Machine-learning estimates for real and hypothetical materials (not first-principles results).

ML-DFT-r2SCAN run on C16H13Cl2N3S (C2/c) finished: Eg (r2SCAN, no SOC) = 2.69 eV
ML-DFT-r2SCAN run on Ag2SeO3 (P21/c) finished: Eg (r2SCAN, no SOC) = 2.27 eV
ML-DFT-r2SCAN run on Rb2In2Se3S (C2, No. 5) finished: Eg (r2SCAN, no SOC) = 2.29 eV
ML-DFT-r2SCAN run on Tl2SrHgCl6 (R-3, No. 148) finished: Eg (r2SCAN, no SOC) = 3.27 eV
ML-DFT-r2SCAN run on CdGaOP (Pca21, No. 29) finished: Eg (r2SCAN, no SOC) = 0.87 eV
ML-DFT-r2SCAN run on lanthanum niobate (P21/c, No. 14) finished: Eg (r2SCAN, no SOC) = 3.70 eV
ML-DFT-r2SCAN run on BaCdAsH (P4/nmm, No. 129) finished: Eg (r2SCAN, no SOC) = 1.15 eV
ML-DFT-r2SCAN run on Bi4Te3Se3 (P-1, No. 2) finished: Eg (r2SCAN, no SOC) = 0.65 eV
ML-DFT-r2SCAN run on LaLu3S6 (P21/m, No. 11) finished: Eg (r2SCAN, no SOC) = 1.32 eV
ML-DFT-r2SCAN run on RaCdB10O14F6 (Cmc21, No. 36) finished: Eg (r2SCAN, no SOC) = 6.14 eV
ML-DFT-r2SCAN run on Fr2UF8 (Imm2, No. 44) finished: Eg (r2SCAN, no SOC) = 3.00 eV
ML-DFT-r2SCAN run on RbTl2Al3F12 (R-3m, No. 166) finished: Eg (r2SCAN, no SOC) = 6.11 eV
ML-DFT-r2SCAN run on Y2SnS4 (Fd-3m, No. 227) finished: Eg (r2SCAN, no SOC) = 1.54 eV
ML-DFT-r2SCAN run on Pb2CaN2 (P-1) finished: Eg (r2SCAN, no SOC) = 0.64 eV
ML-DFT-r2SCAN run on barium hexafluorozirconate (C2, No. 5) finished: Eg (r2SCAN, no SOC) = 7.32 eV
ML-DFT-r2SCAN run on Cs5(AsO4)F2 (Amm2, No. 38) finished: Eg (r2SCAN, no SOC) = 4.16 eV
ML-DFT-r2SCAN run on K6Na3In8Sb4Te3As5 (P63/mmc, No. 194) finished: Eg (r2SCAN, no SOC) = 0.49 eV
ML-DFT-r2SCAN run on CaCeTl2Se2S2 (P2/m, No. 10) finished: Eg (r2SCAN, no SOC) = 0.42 eV
ML-DFT-r2SCAN run on Bi2CrMoO6 (R3, No. 146) finished: Eg (r2SCAN, no SOC) = 0.87 eV
ML-DFT-r2SCAN run on Cs3(HF2)F2 (Pmmn, No. 59) finished: Eg (r2SCAN, no SOC) = 6.66 eV
ML-DFT-r2SCAN run on C13H10N2O8 (P-1, No. 2) finished: Eg (r2SCAN, no SOC) = 2.86 eV
ML-DFT-r2SCAN run on C14H18Br4O12Zn (P-1, No. 2) finished: Eg (r2SCAN, no SOC) = 3.03 eV
ML-DFT-r2SCAN run on Al4SnO8 (C2/m) finished: Eg (r2SCAN, no SOC) = 4.19 eV
ML-DFT-r2SCAN run on C14H12BrMoO (P-1, No. 2) finished: Eg (r2SCAN, no SOC) = 1.85 eV
ML-DFT-r2SCAN run on C17K8F3I5 (P-1, No. 2) finished: Eg (r2SCAN, no SOC) = 1.54 eV
ML-DFT-r2SCAN run on AgCr2RhO8 (C2/m, No. 12) finished: Eg (r2SCAN, no SOC) = 0.74 eV
ML-DFT-r2SCAN run on Na7P3S11 (P-1, No. 2) finished: Eg (r2SCAN, no SOC) = 2.85 eV
ML-DFT-r2SCAN run on CaSc2F8 (C2, No. 5) finished: Eg (r2SCAN, no SOC) = 7.07 eV
ML-DFT-r2SCAN run on CoAlSbO5 (C2/c, No. 15) finished: Eg (r2SCAN, no SOC) = 1.58 eV
ML-DFT-r2SCAN run on Cs2NiTe2S (P1, No. 1) finished: Eg (r2SCAN, no SOC) = 0.66 eV
ML-DFT-r2SCAN run on TiTeSe4 (C2/m, No. 12) finished: Eg (r2SCAN, no SOC) = 0.17 eV
ML-DFT-r2SCAN run on PtH2Cl6 (C2/c) finished: Eg (r2SCAN, no SOC) = 1.96 eV